Rough figures, taken from calculations and perturbed at random

formula	case	theory	remark	(0/+) CTL below the CBM [eV]
silicon	substitutional gold impurity	approximate hybrid DFT (HSE06)	-	1.17
aluminum nitride	calcium-beryllium pair (Ca_{Al}–Be_{Al})	approximate hybrid DFT (HSE06)	the host may rearrange around Be_Al–Ca_Al(+1)	4.23